{"formula": "SiCu7O12", "sg": "Im-3, no. 204", "case": "(100) slab", "xc": "ML-r²SCAN", "energy of chlorine adsorption with the regularized-restored SCAN (r²SCAN) functional [eV]": 0.07}
{"formula": "calcium magnesium zinc oxide Ca3MgZn6O10", "sg": "P2_1, no. 4", "xc": "ML-r²SCAN+U", "high-frequency dielectric constant": 3.69}